A fitted model's guesses for known or invented materials:

orthorhombic Sr(ClO3)2 (strontium chlorate) (Fdd2); ML-HSE06 with spin-orbit coupling; predicted band gap 7.35 eV
Mg2(NO3)(OH)3 (C222); ML-HSE06; predicted band gap 5.20 eV
triclinic SrBa2SO6 (P-1); ML-DD-r²SCANH with spin-orbit coupling; predicted band gap 7.53 eV
orthorhombic GaIn2GeSiAs5 (C2221); ML-DD-r²SCANH with spin-orbit coupling; predicted band gap 0.77 eV
hexagonal Mo3InSe3 (P63/m); ML-HSE06; predicted band gap 0.00 eV
trigonal PbSiC2 (P3m1); ML-HSE06; predicted band gap 1.56 eV
cubic Co3In3Zr7Ca (F-43m); ML-HSE06; predicted band gap 0.00 eV
tetragonal Pt5Ir5Sc2Mg8 (P4/mmm); ML-HSE06; predicted band gap 0.00 eV